ML estimates for real and hypothetical materials

Calculations on RbK2O3H3 in P2_1/m with ML-r2SCAN meta-GGA yield a hole effective mass m<sub>h</sub>* of 10.6 m0.